Estimated by a model fitted to DFT

Formula; Space group; System; Functional; Result
cubic InP; F-43m; 1NN complex of the Fe_In substitutional defect with the Nb_In substitutional defect; surrogate HSE06; pair binding energy for a Fermi level at the valence band's top 0.06 eV
cubic Sc2O3; Ia-3; C in place of one Sc atom next to Zr at a Sc site; ML-estimated HSE06; binding energy in the neutral charge state 2.29 eV
wurtzite ZnO; -; B_Zn-V_Zn pair; estimated HSE06; binding energy with pair and constituents neutral 2.88 eV
HfZrO4; Pc; Ag on Zr's site next to Re on Zr's site, an ordered alloy; ML-estimated HSE06; binding energy for E_F pinned at the host's own trapped hole's level 0.08 eV